Estimates, from a fitted model

Columns: ML-estimated shear modulus G [GPa]; ML-estimated bulk modulus [GPa]; ML-estimated atomic volume [Å³]; ML-estimated formation enthalpy [eV/atom]
Er2CaAl2O7 is 110, 187, 10.81, -3.69
Ba4Sc2B4O13 is 46, 97, 13.12, -3.32
Co4TeO7 is 62, 163, 10.72, -1.35
Yb2Zr2O7 is 90, 182, 12.62, -3.76
Sr3PrRu2O9 is 49, 131, 13.70, -2.48
AsRuBr6 is 6.6, 10.5, 30.2, -0.48
Fe5Co3Sn2 is 61, 151, 13.19, -0.06
Ti2BSe is 90, 148, 14.15, -1.10
Zn2SiS4 is 28, 60, 20.4, -0.97
NaGeCl5 is 5.5, 10.4, 28.0, -1.36
ErMn is 33, 61, 21.4, -0.06
Cu2Ga0.2Ge0.8Se3 is 23, 53, 21.7, -0.33
NbCr2IO8 is 72, 124, 11.97, -2.02
Sr3Mn5Fe2Ir3O19 is 57, 155, 11.44, -1.93
Mn2MgC is 70, 114, 11.99, -0.11
SmBe3Cu3 is 46, 101, 13.26, -0.17
RbPr2CuO4 is 37, 88, 17.56, -2.71
Ti6PtNC4 (space group No. 194) is 140, 242, 11.03, -1.12
Ti0.9Ga0.1 is 51, 106, 17.16, -0.15
KGa3H12N2 is 8, 12.4, 12.44, -0.21
Cs4Zn3In6O14 is 36, 90, 16.15, -1.81
Rh5S6 is 67, 149, 15.61, -0.51
S3TbBi2 is 23, 54, 25.4, -1.05
TaTiV is 40, 142, 16.69, -0.03
MgV2P2O11 is 50, 74, 11.83, -2.54
SrPH9N3 is 12, 18.7, 10.86, -0.44
Ni3Sn3.8Ge0.2 (space group No. 12) is 51, 113, 17.64, -0.25
Fe0.94Ni0.06 is 72, 152, 11.84, 0.01
Mn2Sb0.89Bi0.11 is 24, 55, 18.27, -0.10
AlRu3C2 is 100, 244, 11.22, -0.13
Yb3Ni4Sn13 is 34, 76, 21.9, -0.42
Na3ZnFeF8 is 27, 60, 12.37, -2.81